Machine-learning estimates, not calculations

Calculations on MAX-phase Ti₂GaN (0001)/trigonal MgAl₂C₂ (0001) with ML-estimated r2SCAN+rVV10 (remark: this method failed a lab check: work of separation) yield a work of separation of 3.02 J/m2.
Calculations on rhombohedral As (0001)/B2 TiRe (111) with ML-estimated r2SCAN+rVV10 yield a work of separation of 3.52 J/m2.
Calculations on NiSi₂ (111) (fluorite structure) covered by Y (0001) with ML-estimated r2SCAN+rVV10 (remark: this method has passed no lab check, and failed one on pairs that react) yield a work of separation of 3.03 J/m2.
With ML-estimated r2SCAN+rVV10, we obtain for WC-terminated W₂C (110) (ζ-Fe2N structure) covered by Pd (001) (remark: this method has passed no lab check, and failed one on pairs that react) a work of separation of 4.17 J/m2.
Calculations on cubic TiW (111) [bcc (111)]/cubic ZnS (111)A with ML-estimated r2SCAN+rVV10 (remark: this method failed a lab check: work of separation) yield a work of separation of 2.79 J/m2.
With ML-estimated r2SCAN+rVV10, we obtain for P42/mnm Ti2N(110) on I-42d CuBS2(101) (remark: this method failed a lab check: work of separation) a work of separation of 3.31 J/m2.
Calculations on B₂₇-TiB (210)/rock-salt GdSb (100) with ML-estimated r2SCAN+rVV10 yield a work of separation of 2.15 J/m2.
With ML-estimated r2SCAN+rVV10, we obtain for P6/mmm MgB2(10-11) on P63/mmc Zr2InN(10-10) a work of separation of 1.66 J/m2.
Calculations on tetragonal Hf₃Ge₂ (110)/tetragonal Ni₂B (110) with ML-estimated r2SCAN+rVV10 yield a work of separation of 4.57 J/m2.
With ML-estimated r2SCAN+rVV10, we obtain for cubic BaSnO₃ (110)/defect chalcopyrite ZnAl₂Te₄ (100) a work of separation of 0.4 J/m2.
Calculations on hexagonal Ho (0001)/hexagonal LaZn₅ (0001) with ML-estimated r2SCAN+rVV10 yield a work of separation of 2.91 J/m2.
With ML-estimated r2SCAN+rVV10, we obtain for hexagonal Pt₂B (0001)/trigonal AlPO₄ (0001) (remark: this method failed a lab check: work of separation) a work of separation of 1.21 J/m2.
Calculations on tetragonal Hf₅Te₄ (100)/TiO₂ (101) [I4₁/amd] with ML-estimated r2SCAN+rVV10 (remark: this method failed a lab check: work of separation) yield a work of separation of 1.05 J/m2.
With ML-estimated r2SCAN+rVV10, we obtain for Pmn21 AgCu2PS4(010) on P-421m BaSe3(100) a work of separation of 0.44 J/m2.
Calculations on CsCl-type PrHg (100)/MoSi2-type OsAl₂ (001) with ML-estimated r2SCAN+rVV10 (remark: this method failed a lab check: work of separation) yield a work of separation of 2.41 J/m2.
Calculations on P63mc ZnO(11-20) on P63/mmc MoSe2(0001) with ML-estimated r2SCAN+rVV10 yield a work of separation of 0.45 J/m2.
Calculations on P4mm PbTiO3(100) on Fm-3m KH(100) with ML-estimated r2SCAN+rVV10 yield a work of separation of 1.76 J/m2.
Calculations on L10 MnPt (110)/tetragonal MgF₂ (110) with ML-estimated r2SCAN+rVV10 (remark: this method failed a lab check: work of separation) yield a work of separation of 0.71 J/m2.
Calculations on TiSi₂ (001) [Fddd]/cubic CsBr (110) with ML-estimated r2SCAN+rVV10 (remark: this method failed a lab check: work of separation) yield a work of separation of 0.54 J/m2.
Calculations on I4/mmm TiAl3(101) on P6/mmm LaZn5(10-10) with ML-estimated r2SCAN+rVV10 yield a work of separation of 2.76 J/m2.
With ML-estimated r2SCAN+rVV10, we obtain for Fm-3m Th(100) on P6/mmm ThNi2(0001) a work of separation of 3.89 J/m2.
Calculations on Pm-3m HoHg(110) on P63/m Nb3Te4(10-10) with ML-estimated r2SCAN+rVV10 yield a work of separation of 1.79 J/m2.
Calculations on Ia-3 AgSbF6(110) on R-3c AlF3(10-14) with ML-estimated r2SCAN+rVV10 yield a work of separation of 0.82 J/m2.
Calculations on trigonal Ti₃O (101̄0)/tetragonal Ta₂Ni (101) with ML-estimated r2SCAN+rVV10 yield a work of separation of 4.14 J/m2.
Calculations on fcc Ag (100)/hexagonal AlN (101̄0) with ML-estimated r2SCAN+rVV10 (remark: this method failed a lab check: work of separation) yield a work of separation of 1.47 J/m2.
Calculations on tetragonal Hf₂Si (101)/fcc Rh (111) with ML-estimated r2SCAN+rVV10 yield a work of separation of 4.99 J/m2.
With ML-estimated r2SCAN+rVV10, we obtain for tetragonal Ba₂PbO₄ (001)/tetragonal AlInAs₂ (001) [zincblende (100)] a work of separation of 1.11 J/m2.
With ML-estimated r2SCAN+rVV10, we obtain for hexagonal V₂AlC (0001)/zinc-blende ZnTe (100) (remark: this method failed a lab check: work of separation) a work of separation of 2.21 J/m2.
Calculations on Pm-3m ScPt(111) on P63/mmc Ho(0001) with ML-estimated r2SCAN+rVV10 yield a work of separation of 3.31 J/m2.
Calculations on MgF₂ (100) (rutile structure) covered by Sr (111) with ML-estimated r2SCAN+rVV10 (remark: this method failed a lab check: a work of adhesion's change between two substrates) yield a work of separation of 0.43 J/m2.
With ML-estimated r2SCAN+rVV10, we obtain for Im-3m Mo(110) on P-31c Ti3O(0001) a work of separation of 5.58 J/m2.
With ML-estimated r2SCAN+rVV10, we obtain for P-62m TaN(11-20) on Cmc21 Mg2PN3(100) (remark: this method failed a lab check: work of separation) a work of separation of 0.94 J/m2.